amorphous 73.8GeO2-19Nb2O5-7.1TiO2 (mol%) by ML-r²SCAN+rVV10 (remark: a learned potential made the glass) → formation energy -2.19 eV/atom
amorphous Si67Al19P14 oxide by ML-r²SCAN+rVV10 (remark: a learned potential made the glass) → formation energy -2.90 eV/atom
amorphous 51.5MgO-22.7Ga2O3-25.8ZnO (mol%) by ML-r²SCAN+rVV10 (remark: a learned potential made the glass) → formation energy -2.26 eV/atom
amorphous Zr59Cu41 by ML-r²SCAN (remark: a learned potential made the glass) → formation energy -0.02 eV/atom
amorphous 51.5SnO2-36.1GeO2-9.3ZnO-3.1Al2O3 (mol%) by ML-r²SCAN+rVV10 (remark: a learned potential made the glass) → formation energy -1.77 eV/atom
amorphous Zr34Si32Hf25Ta9 oxide by ML-r²SCAN+rVV10 (remark: a learned potential made the glass) → formation energy -3.36 eV/atom
amorphous 42.9ZnO-19Nb2O5-38.1SiO2 (mol%) by ML-r²SCAN+rVV10 (remark: a learned potential made the glass) → formation energy -2.55 eV/atom
amorphous Cu78Zn22 oxide by ML-r²SCAN+rVV10 (remark: a learned potential made the glass) → formation energy -1.15 eV/atom
amorphous Ge14In51Se35 by ML-r²SCAN+rVV10 (remark: a learned potential made the glass) → formation energy -0.32 eV/atom
amorphous Mo74Co14P12 by ML-r²SCAN (remark: a learned potential made the glass) → formation energy 0.10 eV/atom
amorphous Nb96Si4 oxide by ML-r²SCAN+rVV10 (remark: a learned potential made the glass) → formation energy -2.83 eV/atom
amorphous 68.4GeO2-23Y2O3-8.6Al2O3 (mol%) by ML-r²SCAN+rVV10 (remark: a learned potential made the glass) → formation energy -2.64 eV/atom